Machine-learning estimates for materials that may not exist:

crystal & space group & method & result \\
\hline
YIr3Ga2 & P6/mmm & ML-r2SCAN & lowest plasmon 16.2 eV \\
C$_{6}$H$_{2}$N$_{3}$Cl$_{3}$ & P2$_{1}$ & ML-r²SCAN+rVV10 & hole mass (along c) 5.1 m_e \\
K$_{2}$CaInBiCl$_{8}$ & P-31c & ML-r²SCAN+rVV10 & electron mass (in the ab plane) 1.32 m_e \\
La$_{2}$Al$_{2}$Zn$_{4}$InSn & Pm & ML-r2SCAN & lowest plasma frequency 2.69 eV \\